| Formula | Functional | Remark | Result |
|---|---|---|---|
| amorphous Ge<sub>24</sub>Se<sub>52</sub>Ti<sub>24</sub> | ML-r2SCAN+rVV10 | a learned potential made the glass | density 4.5 g/cm³ |
| amorphous Fe69B24C7 | ML-r2SCAN meta-GGA | a learned potential made the glass | formation energy 0.1 eV/atom |